Chapter 3 focuses on Fe2(UO4)3(H2O)9, with an ML-estimated enthalpy of formation of -1.7 eV/atom.